# Estimates from a network trained on simulations for possibly hypothetical materials (not simulated directly)

| crystal | symmetry | functional | largest harvesting figure [GPa] |
|---|---|---|---|
| Sr₃Ca₃Hf₄O₁₄ | Cmc2₁, #36 | ML-r²SCAN | 0.78 |